Please note that all values here are machine-learned estimates of the indicated method's results, not actual calculations or measurements. Some random noise has been added.

We report the surrogate HSE06 total binding energy (energy released on assembling the neutral cluster from isolated neutral defects) for a vacant site bordered by one P and one C in substitutional positions in Si (Fd-3m) as about 2.33 eV.
In the surrogate HSE06 description of the Al interstitial bound to a vacancy whose nearest neighbours include three C in Ge (Fd-3m), the interstitial trapping energy (energy before capture minus energy after, neutral charge states throughout) is 6.33 eV.
The pair binding energy obtained with surrogate HSE06 for one As atom in place of a host Ge atom paired with Al at an interstitial site at nearest-neighbour distance in SiGe (F-43m) (remark: all defects neutral) is about 0.6 eV.
Applied to interstitial Ti attached to a cluster of three Bi substituted next to a vacancy in silicon, surrogate HSE06 gives the attachment energy (one extra neutral interstitial joining a neutral cluster, positive if bound) as 1.3 eV.
For a vacancy with two Zn and one Ga on neighbouring lattice sites in Ge, the vacancy-dopant cluster binding energy (amount by which the neutral cluster lies below all its isolated neutral parts) at the surrogate HSE06 level of theory is about 2.52 eV.
Using surrogate HSE06, we find that the incremental interstitial binding energy for an extra Pd atom between lattice sites added to the vacancy-dopant cluster TeV in Si (Fd-3m) (remark: all defects neutral) is 3.60 eV.
The surrogate HSE06 prediction for the pair binding energy of SiGe containing one Sc atom in place of a host Ge atom and the Na interstitial as nearest neighbours (remark: all defects neutral) is 1.9 eV.
Density functional theory with surrogate HSE06 puts the binding energy for the Ag_i defect next to interstitial Ag in Si (Fd-3m) (remark: all defects neutral) at 0.6 eV.
Evaluating the interstitial binding energy (relative to the existing neutral cluster and a distant neutral interstitial, positive if bound) for one Ru atom in an interstitial position attached to the Be4V cluster in silicon with surrogate HSE06 gives 2.57 eV.
Note that the surrogate HSE06 cumulative binding energy for a vacancy decorated with four Bi on adjacent substitutional sites in Si (Fd-3m) (remark: all defects neutral) is about 7.2 eV.
